These calculated values have been blurred a little, so none is exact

formula & symmetry & case & theory & pairing energy (neutral pair from neutral constituents, positive if bound) [eV] \\
\hline
monoclinic HfO₂ & P2₁/c & Sc_Hf-Ti_Hf pair & approximate HSE06 hybrid DFT & -0.06 \\